Machine-learning estimates, not calculations

IGZO (space group No. 10), Al–I complex (Al_Ga–I_O), alloy in an ordered configuration by ML-estimated HSE06 => complex binding energy for Fermi level in the middle of the gap (positive = bound) 0.12 eV
wurtzite gallium nitride, C–Sr complex (C_Ga–Sr_Ga) by ML-estimated HSE06 => complex binding energy for Fermi level at the valence band maximum (positive = bound) 1.22 eV